Crystal & Space group & System & Functional & Remark & (0/-) level relative to the valence band maximum [eV] \\
\hline
HgCdSeS & R3m & Li on Hg's site & ML-HSE06 & further charges may be stable & 0.02 \\